Values estimated by a neural network for materials that may not exist (not first-principles results).

Within ML-r²SCAN+U+rVV10, the (010) surface of Fe2GaIrO6 in Ibca is found to have an ionization potential of 5.42 eV.

Within ML-r²SCAN+rVV10, Cd (0001)/single-layer α-In2Se3 (octahedral In down) is found to have a unrelaxed work of separation of 0.55 J/m².

orthorhombic La2PbS4 in Pnma, No. 62 was studied in ML-r²SCAN+rVV10, where its hole mass equals 1.77 m_e.

Within ML-r2SCAN, tetragonal Rb2PbZnS4 in I-42m, No. 121 is found to have a shear modulus of 14.6 GPa.